Neural-network predictions

non-crystalline Ti79B21 | ML-r²SCAN (remark: a learned potential made the glass) | ΔEf: -0.1 eV per atom
N73Y27 glass (2.413 g/cc) | ML-r2SCAN+rVV10 (remark: a learned potential made the glass) | ΔEf: -1.0 eV per atom
79.5ZnO–20.5B2O3 glass (mol%) | ML-r2SCAN+rVV10 (remark: a learned potential made the glass) | ΔEf: -2.0 eV per atom
45.7Ta2O5–45ZrO2–9.3La2O3 glass (mol%) | ML-r2SCAN+rVV10 (remark: a learned potential made the glass) | ΔEf: -3.3 eV per atom
Ni37W43N16Si4 glass | ML-r²SCAN (remark: a learned potential made the glass) | ΔEf: 0.1 eV per atom
90.7SiO2–6.6Ga2O3–2.7La2O3 glass (mol%) | ML-r2SCAN+rVV10 (remark: a learned potential made the glass) | ΔEf: -2.9 eV per atom
Si68H20B7N5 glass (2.295 g/cc) | ML-r2SCAN+rVV10 (remark: a learned potential made the glass) | ΔEf: 0.2 eV per atom
89.5SiO2–7.7Y2O3–2.8Ta2O5 glass (mol%) | ML-r2SCAN+rVV10 (remark: a learned potential made the glass) | ΔEf: -3.1 eV per atom